All results below come from a machine-learned surrogate that estimates what the named method would give; none is a calculation or measurement. Some random noise has been added.

Density functional theory with estimated r2SCAN+rVV10 puts the interfacial work of separation for NiAl(110) in contact with bixbyite-type Sc2O3(110) across an interface containing 7.3 atoms/nm² of Mg (remark: this method failed a lab check: a work of adhesion's change between two substrates) at about 1.7 J/m2.
Property: work of separation after relaxation; system: a film of CuZn(110) on fluorite-type CoSi2(111) with an amount of N equivalent to 0.69 ML at the interface (remark: this method has passed no lab check, and failed one on pairs that react); estimated r2SCAN+rVV10 value: 2.6 J/m2.
Note that the estimated r2SCAN interfacial work of separation for the Sn(100)/rock salt-type VC(110) stack with 10.3 atoms/nm² of H between the layers (remark: not checked against measurements) is 0.46 J/m2.
Turning to SiC(10-10) (4H structure) covered first with N at 0.92 monolayer coverage and then with Rh(001) (remark: this method failed its lab check), the estimated r2SCAN+rVV10 interfacial work of separation (both surfaces relaxed, impurity retained by the one that binds it more strongly) amounts to about 2.5 J/m2.
In this work, the separation energy per unit area (after relaxation, impurity kept on the side that minimizes the energy) for an overlayer of Cr(110) on HfO2(111) (baddeleyite structure) with an amount of Mg equivalent to 0.50 ML at the buried interface (remark: this method failed a lab check: a work of adhesion's change between two substrates) at the estimated r2SCAN+rVV10 level is 1.33 J/m2.
The estimated r2SCAN+rVV10 value of the relaxed separation energy per unit area for the W(110)/ScB2(10-11) (aluminium diboride structure) interface after the addition of H at a dose of 8.4e14 cm^-2 (remark: this method has passed no lab check, and failed one on pairs that react) is about 2.2 J/m².
For a layer of Sb(0001) on a substrate of TaN-ended ε-Fe2N-type Ta2N(-12-11) with N at 1.43 monolayer coverage sandwiched between them (remark: this method has passed no lab check, and failed one on pairs that react), we find the estimated r2SCAN+rVV10 impurity-modified work of separation to be 0.2 J/m².
Next is Au(111) on tungsten carbide-type MoC(10-10) with an amount of Mg equivalent to 1/4 ML between them (remark: not checked against measurements), where estimated r2SCAN puts the relaxed work of separation at 1.4 J/m2.
At the estimated r2SCAN+rVV10 level, the impurity-modified work of separation for Ga(010) on AlF3(10-10) (rhombohedral trifluoride structure) with Mg at 8.3 atoms per nm² trapped beneath the film (remark: this method failed a lab check: a work of adhesion's change between two substrates) is 1.13 J/m².
When the Ta(110)/δ-MoN-type MoN(10-10) interface after the addition of B impurities at 1.2e15 cm⁻² (remark: not checked against measurements) is treated with estimated r2SCAN, the film-substrate work of separation (including relaxation, with the impurity remaining on the surface where it is more stable) is 2.2 J/m².
The estimated r2SCAN+rVV10 prediction for the relaxed film-substrate work of separation of Co(0001) bonded to VB(111) (CrB structure) with H at 14.3 atoms per nm² in between (remark: this method has passed no lab check, and failed one on pairs that react) is 2.7 J/m².
Q: What is the estimated r2SCAN interfacial work of separation (both surfaces relaxed, impurity retained by the one that binds it more strongly) for the Cr(110)/α-cristobalite-type SiO2(101) junction incorporating B at a dose of 5.7e14 cm^-2 (remark: not checked against measurements)? A: 0.17 J/m2.
